Within ML-r2SCAN meta-GGA, Ca2TaRuC2O10 (P42/mnm) (remark: without LO-TO splitting) is found to have a highest-frequency Γ mode without LO–TO splitting of 1433 cm-1.
LiSr2Zn(B2O5)(BO3) (No. 14) was studied in ML-r2SCAN meta-GGA (remark: without LO-TO splitting), where its highest-frequency Γ mode without LO–TO splitting equals 1386 cm-1.
Sc3Nb2Ga3 (No. 193) was studied in ML-r2SCAN meta-GGA (remark: without LO-TO splitting), where its highest-frequency Γ mode without LO–TO splitting equals 283 cm-1.
ordered Ta0.4Nb0.6Ga2 (No. 139) was studied in ML-r2SCAN meta-GGA (remark: without LO-TO splitting), where its highest-frequency Γ mode without LO–TO splitting equals 276 cm-1.